ML estimates for known or invented materials

ML-DFT (r2SCAN) gives the (103) surface of (O2)NbF6 (space group Immm) (from the bulk band edges) an ionisation energy of 9.42 eV.
ML-hybrid DFT (HSE06) gives the (0 0 1) facet of monoclinic CuCa$_2$O$_3$ (copper calcium oxide) (space group C2/m) (from the bulk band edges) an ionisation energy of 4.13 eV.
ML-hybrid DFT (HSE06) gives the (1 2 0) facet of tetragonal C$_7$H$_8$N$_2$ (space group I$\bar{4}$) (from the bulk band edges) an ionisation energy of 6.01 eV.
ML-DFT (r2SCAN) gives the (10$\bar{1}$1) facet of trigonal CdTa$_2$O$_6$ (cadmium tantalum oxide) (space group P$\bar{3}$1m) (from the bulk band edges) an ionisation energy of 7.95 eV.
ML-DFT (r2SCAN) gives the (1 0 0) facet of orthorhombic Ho(TeO$_3$)Br (space group Pnma) (from the bulk band edges) (remark: 4f levels left out) an ionisation energy of 7.78 eV.
ML-r2SCAN+rVV10 gives the (1 0 1) facet of orthorhombic La$_2$Se$_3$ (lanthanum selenide) (space group Pnma) (from the bulk band edges) an ionisation energy of 5.24 eV.
ML-r2SCAN+rVV10 predicts that the (1 1 0) facet of orthorhombic Pb$_4$GeSiS$_8$ (space group Pmc2$_1$) (from the bulk band edges) has an ionisation energy of 5.72 eV.
ML-r2SCAN+U predicts that the (01$\bar{1}$2) facet of rhombohedral BaNi$_2$(PO$_4$)$_2$ (space group R$\bar{3}$) (from the bulk band edges) has an ionisation energy of 6.80 eV.
ML-hybrid DFT (HSE06) gives the (10-17) surface of Rb3La3US8 (space group R-3m) (from the bulk band edges) an ionisation energy of 4.59 eV.
ML-r2SCAN+rVV10 gives the (1 1 3) facet of monoclinic InSb$_2$O$_4$Cl (space group C2/m) (from the bulk band edges) an ionisation energy of 6.40 eV.
ML-hybrid DFT (HSE06) gives the (100) surface of RbBa4As3O (space group I4/mcm) (from the bulk band edges) an ionisation energy of 2.28 eV.
ML-DFT (r2SCAN) predicts that the (10$\bar{1}$1) facet of trigonal Ca$_5$La$_6$Sc$_4$Te$_{20}$ (calcium lanthanum scandium telluride) (space group P3m1) (from the bulk band edges) has an ionisation energy of 4.97 eV.
ML-hybrid DFT (HSE06) predicts that the (010) surface of Na3Fe(PO4)2 (space group C2/c) (from the bulk band edges) has an ionisation energy of 6.72 eV.
ML-r2SCAN+rVV10 predicts that the (1 0 3) facet of tetragonal Li$_4$Ca$_3$Zn$_3$Se$_8$ (lithium calcium zinc selenide) (space group I4/mmm) (from the bulk band edges) has an ionisation energy of 4.77 eV.
ML-r2SCAN+U gives the (04-1) surface of Ca3Bi4V6O24 (space group P-1) (from the bulk band edges) an ionisation energy of 7.06 eV.
ML-hybrid DFT (HSE06) predicts that the (11$\bar{2}$0) facet of hexagonal Sr$_5$TeSe$_4$ (space group P6$_3$cm) (from the bulk band edges) has an ionisation energy of 4.61 eV.